Surrogate-model predictions for known or invented materials (not simulated directly):

[ML-r2SCAN] Ni5Ir10Au3 (#123): lowest plasmon excitation energy = 21.1 eV
[ML-r2SCAN+rVV10 shifted to the HSE06 gap] SnH16Br3N2Cl3O4 (#58): maximum theoretical PV efficiency for a 0.5-micrometer-thick absorber (direct absorption only) = 0.2 %